Calculated results with some random noise added

Calculations on a pair made of an O monovacancy and a Nb-on-Zr substitution (V_O–Nb_Zr) in monoclinic ZrO2 with approximate hybrid DFT (HSE06) yield a charge-state transition level (2-/3-) under the CBM of -0.33 eV.
With approximate hybrid DFT (HSE06), we obtain for a pair made of a F-on-O substitution and a C-on-Al substitution (F_O–C_Al) in corundum (Al2O3) (remark: C_Al–F_O can rearrange into a lower defect) a charge-state transition level (3+/2+) under the CBM of 8 eV.
With approximate hybrid DFT (HSE06), we obtain for a pair made of a Mg-on-Si substitution and an Al-on-Si substitution (Mg_Si–Al_Si) in β-Si3N4 a charge-state transition level (2-/3-) under the CBM of 3.53 eV.
Calculations on a pair made of an interstitial Li atom and a monovacancy (Li_i–V_Si) in Si with approximate hybrid DFT (HSE06) (remark: the atom fills the vacancy) yield a charge-state transition level (-/2-) under the CBM of 0.06 eV.